SNb2O6(100) surface in No. 60, from the bulk band edges; ML-HSE06; E_vac − E_VBM: 7.01 eV
Y3PO7(-112) surface in No. 2, from the bulk band edges; ML-HSE06; E_vac − E_VBM: 7.41 eV
LiYVO4(110) surface in No. 57, from the bulk band edges; ML-r²SCAN; E_vac − E_VBM: 3.89 eV
CdSb2Se4(211) surface in No. 12, from the bulk band edges; ML-r²SCAN; E_vac − E_VBM: 5.29 eV
Ba2N2Te(010) surface in No. 10, from the bulk band edges; ML-HSE06; E_vac − E_VBM: 3.31 eV
Sr2Fe3O3S2(101) surface in No. 58, from the bulk band edges; ML-HSE06; E_vac − E_VBM: 4.41 eV
Sc2Hf2O7(010) surface in No. 12, from the bulk band edges; ML-HSE06; E_vac − E_VBM: 7.30 eV
HgF2(11-1) surface in No. 14, from the bulk band edges; ML-r²SCAN; E_vac − E_VBM: 7.95 eV
Mo2InIrO6 in P21/c, (001) surface, from the bulk band edges; ML-r²SCAN; E_vac − E_VBM: 4.89 eV
Li3YTe3WO14(120) surface in No. 13, from the bulk band edges; ML-HSE06; E_vac − E_VBM: 7.45 eV
Sb2Te2S(010) surface in No. 62, from the bulk band edges; ML-r²SCAN+rVV10; E_vac − E_VBM: 4.82 eV
Rb2ZrCl6 in Fm-3m, (331) surface, from the bulk band edges; ML-r²SCAN+rVV10; E_vac − E_VBM: 7.55 eV
La7PdNb24O72(10-1) surface in No. 1, from the bulk band edges; ML-r²SCAN; E_vac − E_VBM: 6.30 eV
Sr2CoO4(010) surface in No. 64, from the bulk band edges; ML-r²SCAN; E_vac − E_VBM: 3.59 eV
Ag2CoSnSe4(100) surface in No. 31, from the bulk band edges; ML-r²SCAN+rVV10; E_vac − E_VBM: 5.62 eV
(C4H8O2S2)(C4H6O4) in No. 2, (001) face, from the bulk band edges; ML-r²SCAN; E_vac − E_VBM: 6.05 eV
LaCrSeO6(0001) surface in No. 163, from the bulk band edges; ML-r²SCAN+U; E_vac − E_VBM: 3.72 eV
Y2CrO6(001) surface in No. 15, from the bulk band edges; ML-HSE06; E_vac − E_VBM: 6.79 eV
NaCrTe2 in R-3m, (10-14) surface, from the bulk band edges; ML-r²SCAN+rVV10; E_vac − E_VBM: 4.58 eV
LaOSe(311) surface in No. 64, from the bulk band edges; ML-HSE06; E_vac − E_VBM: 4.42 eV
SrMg2Sb2(20-21) surface in No. 164, from the bulk band edges; ML-r²SCAN+rVV10; E_vac − E_VBM: 3.91 eV
K4Ru(SbO2)6 in R-3, (14-50) surface, from the bulk band edges; ML-HSE06; E_vac − E_VBM: 4.33 eV
AlGeTe3(2-1-12) surface in No. 162, from the bulk band edges; ML-r²SCAN+rVV10; E_vac − E_VBM: 5.51 eV
SrZnB2O5(010) surface in No. 15, from the bulk band edges; ML-r²SCAN; E_vac − E_VBM: 6.59 eV
NaY(SO4)2(102) surface in No. 82, from the bulk band edges; ML-HSE06; E_vac − E_VBM: 8.97 eV
Mg2CuGe3B2N7 in C2, (20-3) surface, from the bulk band edges; ML-r²SCAN; E_vac − E_VBM: 4.68 eV
BaAsF5(001) surface in No. 57, from the bulk band edges; ML-HSE06; E_vac − E_VBM: 7.84 eV
Ag2MgO4(001) surface in No. 141, from the bulk band edges; ML-HSE06; E_vac − E_VBM: 7.74 eV
In4Sb2S9(001) surface in No. 11, from the bulk band edges; ML-HSE06; E_vac − E_VBM: 6.29 eV
Ti3Mn4Zn2Ni6Te3O33(111) surface in No. 1, from the bulk band edges; ML-r²SCAN+U; E_vac − E_VBM: 6.68 eV
Cr6CdH10C6N2Cl2 in Cc, (010) surface, from the bulk band edges; ML-r²SCAN+rVV10; E_vac − E_VBM: 4.50 eV
SrLaCuTe3(110) surface in No. 63, from the bulk band edges; ML-HSE06; E_vac − E_VBM: 5.31 eV